Machine-learning estimates, not calculations

## Cmcm CaAg(010) on Fm-3m Ar(111)
surrogate r2SCAN+rVV10 results
remark: this method failed a lab check: work of separation
work of separation per unit area: 0.1 J m⁻²

## tetragonal Ti5Te4 (110) on cubic GaSb (110)
surrogate r2SCAN+rVV10 results
remark: this method failed a lab check: work of separation
work of separation per unit area: 0.41 J m⁻²

## hexagonal Hf (10-10) on hexagonal YSi2 (11-20)
surrogate r2SCAN+rVV10 results
work of separation per unit area: 2.9 J m⁻²

## cubic LuRh2 (111) on cubic PdCu3 (110)
surrogate r2SCAN+rVV10 results
work of separation per unit area: 3.64 J m⁻²

## Cmcm NiB(111) on P4/mmm TiAl(110)
surrogate r2SCAN+rVV10 results
work of separation per unit area: 3.6 J m⁻²

## cubic CoAl (110) on CuAu-I-type MnPt (001)
surrogate r2SCAN+rVV10 results
work of separation per unit area: 4.14 J m⁻²

## P63/mmc TaS2(0001) on P63/mmc BaNiO3(10-10)
surrogate r2SCAN+rVV10 results
remark: this method failed a lab check: work of separation
work of separation per unit area: 0.48 J m⁻²

## face-centered cubic Ni (111) on cubic YIr2 (111)
surrogate r2SCAN+rVV10 results
work of separation per unit area: 3.54 J m⁻²